{"formula": "PdCuZn2Ag2", "sg": "P6/mmm", "case": "(10-10) surface", "xc": "ML-r²SCAN+rVV10", "E_vac − EF [eV]": 4.49}
{"formula": "Zn8Co12Bi10O5", "sg": "Cmm2", "xc": "ML-r²SCAN+rVV10", "formation energy per atom [eV per atom]": -0.22}